Estimated by a model fitted to DFT

When Cmcm NiB(010) on C2/m Lu2Si2O7(010) is calculated with estimated r2SCAN+rVV10 (remark: this method failed a lab check: work of separation), the work of separation per unit area is 0.96 J m-2.

We ran estimated r2SCAN+rVV10 on Mo₅Si₃(101)/ScNiSb(110) (remark: this method failed a lab check: work of separation) and found that its work of separation per unit area is 2.64 J m-2.

We ran estimated r2SCAN+rVV10 on Cu₂SnTe₃(101)/ScCl₃(0001) (remark: this method failed a lab check: work of separation) and found that its work of separation per unit area is 0.18 J m-2.

We ran estimated r2SCAN+rVV10 on FeCo(110)/Cu₃PSe₄(110) (remark: this method failed a lab check: work of separation) and found that its work of separation per unit area is 2.02 J m-2.

When Hf₅Ge₃(101̄1)/LaScO₃(111) is calculated with estimated r2SCAN+rVV10 (remark: this method failed a lab check: work of separation), the work of separation per unit area is 2.2 J m-2.

When P2/c ZnWO4(010) on Fm-3m ThO2(111) is calculated with estimated r2SCAN+rVV10, the work of separation per unit area is 0.78 J m-2.

We ran estimated r2SCAN+rVV10 on Fm-3m Rb2Te(110) on I4/m Ba2CaWO6(112) and found that its work of separation per unit area is 1.11 J m-2.

We ran estimated r2SCAN+rVV10 on P63/mmc C(0001) on P4/nmm PrOI(001) (remark: this method failed a lab check: work of separation) and found that its work of separation per unit area is 0.25 J m-2.

When ZrIr₃(110)/ZrMo₂(110) is calculated with estimated r2SCAN+rVV10, the work of separation per unit area is 6.54 J m-2.

We ran estimated r2SCAN+rVV10 on Nb₄O₅(101)/Co₂FeAl(111) and found that its work of separation per unit area is 2.96 J m-2.

When Y₂C₃(100)/LaRh(010) is calculated with estimated r2SCAN+rVV10, the work of separation per unit area is 1.41 J m-2.

When Pt(111)/AlAsO₄(011̄2) is calculated with estimated r2SCAN+rVV10 (remark: this method failed a lab check: work of separation), the work of separation per unit area is 1.47 J m-2.